1. glassy Se₈₀Zn₁₂Ge₈: ML-r2SCAN+rVV10 (remark: a learned potential made the glass) density 4.4 g/cm^3
2. Sr4Pt9Ga13 (space group P-6m2): ML-r2SCAN rigidity modulus 32 GPa
3. lutetium(III) selenide (Lu₂Se₃) (space group P1̄), point defect V_{Se}: ML-DD-RSH-CAM (remark: further charges may be stable) (1+/0) thermodynamic transition level above the valence band edge 2.3 eV
4. Mg₂SnGeP₄ (space group I4̄), point defect Al_{Ge}: an ML model of the study of a defect (r2SCAN, against HSE06's band edges) (remark: further charges may be stable) formation energy of the defect with the Fermi level at mid-gap, under growth conditions that favour it 0.4 eV
5. KAcO₂ (space group P6₃/mmc): ML-r2SCAN r2SCAN high-frequency relative permittivity 3.4
6. Al₃₂PN₃₁ (space group P4̄3m): ML-HSE06 predicted electronic band gap 3.6 eV
7. Ge(110)–Ni interface: ML-r2SCAN with HSE06 band edges (remark: this method failed a lab check) Ec − EF at the interface 0.6 eV
8. Li₂CO₃(001) with a Cr(110) overlayer: ML-r2SCAN+rVV10 (remark: this method failed a lab check) work of separation 0.5 J/m^2